Surrogate-model predictions

| Formula | Symmetry | System | Method | Remark | Result |
|---|---|---|---|---|---|
| monoclinic hafnium dioxide | - | aluminum diffusing interstitially, charge state -1 | ML-predicted DFT-r2SCAN | - | migration barrier 2.24 eV |
| bixbyite yttrium(III) oxide | - | nitrogen diffusing interstitially, charge state +1 | ML-estimated DFT-r2SCAN | - | migration barrier 1.8 eV |
| tungstenite (tungsten(IV) sulfide) | P63/mmc, No. 194 | defect pair of interstitial sodium and scandium replacing tungsten | surrogate DFT-HSE06 | - | binding energy for Sc_W²⁻ + Na_i⁺ ⇌ (Sc_W-Na_i)⁻ (positive if bound) 0.97 eV |
| zinc-blende boron monoarsenide | - | hafnium diffusing interstitially, charge state +4 | ML-predicted DFT-r2SCAN | - | migration barrier 2.9 eV |
| MgO | Fm-3m | Zr on Mg's site next to a vacancy of Mg | ML-estimated DFT-HSE06 | - | binding energy for Zr_Mg⁺ + V_Mg²⁻ ⇌ (Zr_Mg-V_Mg)⁻ (positive if bound) 1.15 eV |
| α-Al2O3 | R-3c | Sn on Al's site next to Zn on Al's site | ML-DFT-HSE06 | - | binding energy for neutral defects (positive if bound) 5.56 eV |
| bixbyite indium sesquioxide | - | defect pair of interstitial vanadium and nitrogen replacing oxygen | ML-DFT-HSE06 | shallow levels aren't counted | trap level Et − Ev (6+/5+) 0.4 eV |
| InGaZnO4 (indium gallium zinc oxide) | P2/m, No. 10 | defect pair of interstitial nitrogen and niobium replacing zinc, atomically ordered alloy | estimated DFT-HSE06 | shallow levels aren't counted | trap level Et − Ev (2+/+) 2.34 eV |